Learned estimates of DFT results for known or invented materials

1. Fm-3m Li2O(111) on P42/mnm SnO2(100): ML-r2SCAN+rVV10 (remark: this method failed a lab check) work per unit area to separate the interface into two free surfaces 0.58 J m-2
2. BAsO4(100)/CaCd2P2(0001) junction: ML-r2SCAN+rVV10 (remark: this method failed a lab check) work per unit area to separate the interface into two free surfaces 0.30 J m-2